These notes report only estimates from a machine-learned model of what the named methods would give, not calculations or measurements. Some random noise has been added.

For a cluster of two Te substituted next to a vacancy in diamond cubic Si with the Ru interstitial attached, ML-predicted hybrid DFT (HSE06) gives the trap binding energy (last interstitial only, all species neutral, positive if trapped) as about 2.4 eV.
[ML-predicted hybrid DFT (HSE06)] The sequential binding energy (energy with which the preformed neutral cluster holds one further neutral interstitial) for an interstitial Hf atom added to a vacancy decorated with four S on adjacent substitutional sites in diamond cubic Si (Fd-3m) is about 1.61 eV.
Based on ML-predicted hybrid DFT (HSE06), the E_bind (neutral defects, isolated defects minus complex) for a P–Zn defect pair (P_{Ge}–Zn_{Ge}) in Ge is estimated at 1.52 eV.
According to ML-predicted hybrid DFT (HSE06), the interstitial-to-cluster binding energy for the Ni_i defect bound to a vacancy with four Sn on neighbouring lattice sites in α-Ge (remark: all defects neutral) equals about 2.1 eV.
For Co_Si–Cu_Si in diamond cubic silicon (No. 227), the pair binding energy for neutral pair from neutral constituents (energy cost of separating the pair) at the ML-predicted hybrid DFT (HSE06) level of theory is about 0.7 eV.
Note that the ML-predicted hybrid DFT (HSE06) pairing energy for neutral pair from neutral constituents (isolated defects minus complex) for substitutional In paired with substitutional Te in Ge is 2.26 eV.
ML-predicted hybrid DFT (HSE06) | the B interstitial held at a single C2V defect in diamond cubic Si (No. 227) | neutral-interstitial binding energy | 5.50 eV
The short answer is that the ML-predicted hybrid DFT (HSE06) Eb (energy released on pairing) for neutral defects for interstitial H next to interstitial Ru in diamond-cubic Ge (Fd-3m) is 1.9 eV.
For a system consisting of a nearest-neighbor Zr(Si)–Ba(Si) pair in elemental silicon, the ML-predicted hybrid DFT (HSE06) binding energy (positive if they attract) (between neutral defects) is about 2.3 eV.
Within ML-predicted hybrid DFT (HSE06), the full dissociation energy (cost of separating the cluster into a vacancy and individual dopants, all neutral) for the vacancy-centred Al2SV cluster in Si-I comes to about 5.5 eV.
For a system consisting of a vacancy of Ge next to La on Ge's site in zinc-blende SiGe (F-43m, an ordered alloy), the ML-predicted hybrid DFT (HSE06) E_bind for neutral pair from neutral constituents (energy cost of separating the pair) is 3.1 eV.
Applied to a complex of one vacancy and four Ga on adjoining lattice sites in diamond cubic Si (Fd-3m), ML-predicted hybrid DFT (HSE06) gives the total association energy (energy released when the vacancy and all dopants come together, all species neutral) as 4.9 eV.
